{"compound": "Tl7InTe6Pb2", "space_group": "I4/mcm", "method": "ML-DFT-r2SCAN", "static dielectric constant κ": 84}
{"compound": "In6Tl6SeSI8", "space_group": "P4/mnc", "method": "ML-r2SCAN and r2SCAN+rVV10", "static dielectric constant κ": 36}
{"compound": "Be2Mg2TeS3", "space_group": "C2", "method": "ML-HSEsol", "static dielectric constant κ": 7}
{"compound": "InSiPS", "space_group": "P1", "method": "ML-r2SCAN and r2SCAN+rVV10", "static dielectric constant κ": 18}
{"compound": "CuNa2SiTe4", "space_group": "P-1", "method": "ML-DFT-r2SCAN", "static dielectric constant κ": 14}
{"compound": "ScInN2", "space_group": "Pna2_1", "method": "ML-r2SCANh", "static dielectric constant κ": 12}
{"compound": "Sc2Ca7O10", "space_group": "P-42m", "method": "ML-PBEsol+U", "static dielectric constant κ": 17}
{"compound": "TiZr15Ca16O48", "space_group": "P-1", "method": "ML-r2SCAN+U and HSE06", "static dielectric constant κ": 36}
{"compound": "Mn3Si2O8(SeO3)", "space_group": "P-1", "method": "ML-r2SCAN+U and HSE06", "static dielectric constant κ": 8}
{"compound": "Ba2MgSe3", "space_group": "Cc", "method": "ML-DFT-r2SCAN", "static dielectric constant κ": 12}
{"compound": "Ta2TmO6", "space_group": "P4_2/mnm", "method": "ML-PBEsol+U", "static dielectric constant κ": 28}
{"compound": "AlAuHg2Te4", "space_group": "I-42m", "method": "ML-HSE06+D3", "static dielectric constant κ": 17}
{"compound": "Al4SiC4", "space_group": "P6_3mc", "method": "ML-DFT-r2SCAN", "static dielectric constant κ": 15}
{"compound": "CrCaO4", "space_group": "P2_1/c", "method": "ML-DFT-r2SCAN", "static dielectric constant κ": 10}
{"compound": "Bi5Ta3Ca5Sb2O25", "space_group": "P-3", "method": "ML-r2SCAN+U and HSE06", "static dielectric constant κ": 34}
{"compound": "SnMnF6", "space_group": "R-3", "method": "ML-PBEsol+U", "static dielectric constant κ": 5.8}
{"compound": "HfOS", "space_group": "I4/mmm", "method": "ML-r2SCAN and r2SCAN+rVV10", "static dielectric constant κ": 18}
{"compound": "PuGeF7", "space_group": "P21", "method": "ML-r2SCAN+U and HSE06", "static dielectric constant κ": 7}
{"compound": "Sn3V2O8", "space_group": "C2/m", "method": "ML-DFT-r2SCAN", "static dielectric constant κ": 15}
{"compound": "FeAs4", "space_group": "C2/m", "method": "ML-HSEsol", "static dielectric constant κ": 23}
{"compound": "Ni5BH14C10NO2", "space_group": "P-1", "method": "ML-PBE0", "static dielectric constant κ": 4.1}
{"compound": "Ge2CdSiOSe3", "space_group": "R3", "method": "ML-DFT-r2SCAN", "static dielectric constant κ": 12}
{"compound": "GaIn3Li24N12", "space_group": "C2/m", "method": "ML-DFT-r2SCAN", "static dielectric constant κ": 15}
{"compound": "RbMgAs", "space_group": "P4/nmm", "method": "ML-r2SCAN+rVV10 and HSE06", "static dielectric constant κ": 10}